At room temperature, MgHo2Se2 has an ML-estimated thermal conductivity of 9.9 W/mK.
At room temperature, CsFe2F3 has an ML-estimated thermal conductivity of 1.88 W/mK.